Q: What does ML-HSE give for melt-quenched amorphous 58Ta$_2$O$_5$-42Al$_2$O$_3$ (mol%) (remark: a learned potential made the glass)?
A: The predicted gap with tail states is 4.8 eV.

Q: What does an ML model of the study of a defect (r²SCAN+rVV10, against HSE06's band edges) give for a Cu interstitial defect in W$_3$TeS$_5$ [Cmc2$_1$] (remark: further charges may be stable)?
A: The defect's formation energy in mid-gap, under the growth that favours it is 1.4 eV.

Task: estimate the ML-r²SCAN with HSE06 band edges result for N on the O site in beryllium monoxide (BeO) [P4$_2$/mnm] (in the growth regime where the defect forms most readily) (remark: further charges may be stable).
Answer: formation energy with Fermi level in mid gap 0.9 eV

Task: estimate the ML-r²SCAN+rVV10 result for cubic sodium tetrathiophosphate(100).
Answer: surface energy 0.4 J/m2